# Neural-network predictions for real and hypothetical materials

tetragonal Al2As4CdSn (space group No. 82)
functional: ML-r²SCAN+rVV10
estimated band gap: 1.0 eV

tetragonal Al2Fe4MgSi(001) (space group No. 123)
functional: ML-r²SCAN
surface energy γ: 1.6 J m-2

orthorhombic Ga5Na9O23Si3Zr2 (space group No. 33)
functional: ML-r²SCAN
electron effective mass m*: 0.8 mₑ

Tm2O3 (space group R-3c), (0001) surface
functional: ML-r²SCAN
remark: 4f levels left out
valence band maximum below the vacuum level: 4.5 eV